compound & symmetry & system & theory & remark & (0/-1) charge transition level above the VBM [eV] \\
\hline
Cu2Al2Se3S & C2 & Cr on Cu's site & ML-hybrid DFT (HSE06) & further charges may be stable & 2.38 \\